Surrogate-model predictions

We ran ML-estimated r2SCAN+rVV10 on Fd-3m NdPt₂ (100) grown on P6₃/mcm Ti₅Si₃ (10-10) and found that its work of separation (WoS) is 3.9 J m⁻².
We ran ML-estimated r2SCAN+rVV10 on Pm-3m Sc₃InN (111) grown on Pm-3n W (111) and found that its work of separation (WoS) is 4.1 J m⁻².
We ran ML-estimated r2SCAN+rVV10 on P6/mmm YB2(11-20) on R-3 MgTiO3(01-12) (remark: this method failed a lab check: work of separation) and found that its work of separation (WoS) is 1.6 J m⁻².
We ran ML-estimated r2SCAN+rVV10 on Pm-3m TiRe (111) grown on I4/mmm TiH₂ (112) and found that its work of separation (WoS) is 4.1 J m⁻².
We ran ML-estimated r2SCAN+rVV10 on Fm-3m Pt (111) grown on Fm-3m RbCl (100) (remark: this method failed a lab check: work of separation) and found that its work of separation (WoS) is 0.5 J m⁻².
We ran ML-estimated r2SCAN+rVV10 on Pm-3m CoAl (110) grown on I-43d Sc₄C₃ (110) (remark: this method failed a lab check: work of separation) and found that its work of separation (WoS) is 2.5 J m⁻².
We ran ML-estimated r2SCAN+rVV10 on Fm-3m Au (100) grown on Pm-3m TiIr₃ (111) and found that its work of separation (WoS) is 3.3 J m⁻².
When R-3 NiTiO₃ (10-11) grown on P2/c MgWO₄ (010) is calculated with ML-estimated r2SCAN+rVV10, the work of separation (WoS) is 0.9 J m⁻².
We ran ML-estimated r2SCAN+rVV10 on I4₁md NbAs (103) grown on I4/mmm TiAl₃ (112) and found that its work of separation (WoS) is 2.5 J m⁻².
When Fd-3m PrPt₂ (100) grown on I-4 Cu₂ZnSnS₄ (100) is calculated with ML-estimated r2SCAN+rVV10 (remark: this method failed a lab check: work of separation), the work of separation (WoS) is 2.5 J m⁻².
We ran ML-estimated r2SCAN+rVV10 on Pnma CaSnO₃ (100) grown on C2/c BiO₂ (100) and found that its work of separation (WoS) is 0.8 J m⁻².
We ran ML-estimated r2SCAN+rVV10 on P4₂/mnm RuO₂ (110) grown on F-43m GaN (110) (remark: this method failed a lab check: work of separation) and found that its work of separation (WoS) is 1 J m⁻².
We ran ML-estimated r2SCAN+rVV10 on Pm-3m ScAl₃ (100) grown on R-3m SrCN₂ (01-12) (remark: this method failed a lab check: work of separation) and found that its work of separation (WoS) is 0.9 J m⁻².
When I-42d CaGeN₂ (110) grown on Pnma Cd₂GeAs₄ (001) is calculated with ML-estimated r2SCAN+rVV10, the work of separation (WoS) is 0.9 J m⁻².
We ran ML-estimated r2SCAN+rVV10 on the Na (110)–MnP-structured PtSi (011) interface (remark: this method has passed no lab check, and failed one on pairs that react) and found that its interfacial cleavage energy is 1.6 J m⁻².
We ran ML-estimated r2SCAN+rVV10 on P4/mbm Ta3B2(110) on Pa-3 MgSe2(110) (remark: this method failed a lab check: work of separation) and found that its work of separation (WoS) is 3.4 J m⁻².
When I-42d ZnSiAs₂ (100) grown on P-4m2 AlInP₂ (001) [zincblende (100)] is calculated with ML-estimated r2SCAN+rVV10, the work of separation (WoS) is 0.8 J m⁻².
We ran ML-estimated r2SCAN+rVV10 on Aem2 Ta₃S₂ (010) grown on Cmcm La₃TaO₇ (001) (remark: this method failed a lab check: work of separation) and found that its work of separation (WoS) is 0.7 J m⁻².
We ran ML-estimated r2SCAN+rVV10 on Fm-3m CoSi₂ (111) grown on R-3 BiI₃ (0001) (remark: this method failed a lab check: work of separation) and found that its work of separation (WoS) is 0.5 J m⁻².
We ran ML-estimated r2SCAN+rVV10 on I4/mcm CuAl₂ (101) grown on P6₃/mmc Cd (10-10) and found that its work of separation (WoS) is 1.5 J m⁻².
When Pm-3m SrHg (100) grown on C2/m Ni₃Sn₄ (20-1) is calculated with ML-estimated r2SCAN+rVV10, the work of separation (WoS) is 2 J m⁻².
We ran ML-estimated r2SCAN+rVV10 on the Ni (001)–TiSi₂ (111) (C54 type) interface (remark: this method has passed no lab check, and failed one on pairs that react) and found that its interfacial cleavage energy is 4.7 J m⁻².
We ran ML-estimated r2SCAN+rVV10 on P4₁32 Mo₃Al₂C (100) grown on P4/mmm TiAl (001) and found that its work of separation (WoS) is 4.8 J m⁻².
When Fm-3m Ir (110) grown on P4/nmm Ba₂OTe (001) is calculated with ML-estimated r2SCAN+rVV10 (remark: this method failed a lab check: work of separation), the work of separation (WoS) is 1.5 J m⁻².
When P2₁2₁2 Pd₇Se₄ (110) grown on P6₃/mmc K₃Sb (0001) is calculated with ML-estimated r2SCAN+rVV10 (remark: this method failed a lab check: work of separation), the work of separation (WoS) is 1.1 J m⁻².
When P4/nmm TaMoN (001) grown on P6₃/mmc Tl (0001) is calculated with ML-estimated r2SCAN+rVV10, the work of separation (WoS) is 1.1 J m⁻².
We ran ML-estimated r2SCAN+rVV10 on P6₄22 TaSi₂ (10-11) grown on P6/mmm SrPd₅ (10-10) and found that its work of separation (WoS) is 4.2 J m⁻².
We ran ML-estimated r2SCAN+rVV10 on the Au (111)–scheelite-structured CaMoO₄ (001) interface (remark: this method failed a lab check: a work of adhesion's change between two substrates) and found that its interfacial cleavage energy is 0.4 J m⁻².
We ran ML-estimated r2SCAN+rVV10 on I-4 Ni₃P (110) grown on P6/mmm LaGa₂ (0001) and found that its work of separation (WoS) is 2.7 J m⁻².
We ran ML-estimated r2SCAN+rVV10 on the Be (0001)–rock salt-structured TiC (110) interface (remark: this method has passed no lab check, and failed one on pairs that react) and found that its interfacial cleavage energy is 4.5 J m⁻².
When Im-3m K (110) grown on P-6m2 ZrTe (10-10) is calculated with ML-estimated r2SCAN+rVV10, the work of separation (WoS) is 0.8 J m⁻².
When Pm-3m ScAl₃ (111) grown on P6₃/mmc Nb₂GaC (0001) is calculated with ML-estimated r2SCAN+rVV10, the work of separation (WoS) is 3.9 J m⁻².